Rough figures, taken from calculations and perturbed at random

[approximate HSE] 4H-SiC (space group P63mc), P on C's site next to interstitial C (remark: P_C–C_i(+3) has rearranged away from the named sites): transition level below conduction band (+3/+2) = 2.65 eV
[approximate HSE] m-hafnia, C-for-O substitution adjacent to a Cu interstitial defect (remark: C_O–Cu_i(+7) may not be converged; the host may rearrange around C_O(+6); C_O(+6) may not be converged; a level of C_O–Cu_i may be missing): binding energy (positive if they attract) (C_O(+6) + Cu_i(+1) → C_O–Cu_i(+7)) = -0.64 eV
[approximate HSE] gallium(III) arsenide, antisite Ga on the As sublattice adjacent to a S-for-As substitution: binding energy (positive if they attract) (Ga_As(-1) + S_As(+1) → Ga_As–S_As(0)) = 0.19 eV
[approximate HSE] m-zirconium dioxide, Ga-for-Zr substitution adjacent to a La-for-Zr substitution (remark: the host may rearrange around Ga_Zr–La_Zr(0)): transition level above valence band (0/-2) = 1.83 eV
[approximate HSE] c-indium(III) oxide, Hf-for-In substitution adjacent to a N-for-O substitution: binding energy (positive if they attract) (Hf_In(+1) + N_O(-1) → Hf_In–N_O(0)) = 0.76 eV
[approximate HSE] HZO (space group Pc, monoclinic), Al-for-Hf substitution adjacent to an O vacancy, ordered alloy: binding energy (positive if they attract) (Al_Hf(-1) + v_O(+1) → Al_Hf–v_O(0)) = 0.63 eV
[approximate HSE] α-aluminum oxide, Hf-for-Al substitution adjacent to an Al vacancy (remark: v_Al can rearrange into a lower defect): binding energy (positive if they attract) (between neutral defects) = 6.54 eV
[approximate r²SCAN] silicon, Cl hopping between interstitial positions, singly positive (remark: The program warned of excitonic_instability at the lowest form or on the highest hop, so an electronic state may not be the lowest; At the highest saddle the closed shell isn't the lowest electronic state): migration barrier (in all three dimensions) = 1.66 eV
[approximate HSE] gallium(III) nitride, B-for-Ga substitution adjacent to a F-for-N substitution: transition level above valence band (+2/0) = 2.6 eV
[approximate HSE] antiferrodistortive STO, F-for-O substitution adjacent to a Sr vacancy (remark: sensitive to the host's soft mode; the perfect host can distort, which the reference lacks): binding energy (positive if they attract) (F_O(+1) + v_Sr(-2) → F_O–v_Sr(-1)) = -0.06 eV
[approximate HSE] aluminum nitride, Ca-for-Al substitution adjacent to a Hf-for-Al substitution: transition level above valence band (+1/0) = 0.63 eV
[approximate HSE] h-boron nitride, Mg-for-B substitution adjacent to an O-for-N substitution: binding energy (positive if they attract) (Mg_B(-1) + O_N(+1) → Mg_B–O_N(0)) = 3.49 eV
[approximate r²SCAN] zirconium orthosilicate (space group I4₁/amd, tetragonal), P hopping between interstitial positions, zircon-type, net charge +5 (remark: r2SCAN's barrier changed by -0.30 eV from the smaller supercell to the larger, so it may not be converged in the cell's size; In r2SCAN a form with the displaced host atom further from the guest, or the host further rearranged, lies up to 0.6 eV below the lowest compact form): migration barrier (along [0 0 1]) = 1.7 eV
[approximate HSE] β-Ga2O3 (space group C2/m), Sn on Ga's site next to Sn on Ga's site: binding energy (positive if they attract) (between neutral defects) = -0.3 eV
[approximate HSE] magnesia, Na-for-Mg substitution adjacent to a Ti-for-Mg substitution: binding energy (positive if they attract) (Fermi level at mid-gap) = 0.54 eV
[approximate HSE] alpha-stannous oxide (space group P4/nmm, tetragonal), In-for-Sn substitution adjacent to a N-for-O substitution: binding energy (positive if they attract) (In_Sn(-1) + N_O(-1) + h⁺ → In_Sn–N_O(-1)) = 0.15 eV
[approximate HSE] C-type yttria, Ge-for-Y substitution adjacent to a N-for-O substitution: transition level above valence band (0/-2) = 4.05 eV
[approximate HSE] A-type lanthana, Si-for-La substitution adjacent to an O vacancy: binding energy (positive if they attract) (Si_La(+1) + v_O(0) → Si_La–v_O(+1)) = 0.5 eV
[approximate HSE] hexagonal germania, Hf-for-Ge substitution adjacent to a Hf-for-Ge substitution: binding energy (positive if they attract) (Hf_Ge(0) + Hf_Ge(+1) → Hf_Ge–Hf_Ge(+1)) = 0.58 eV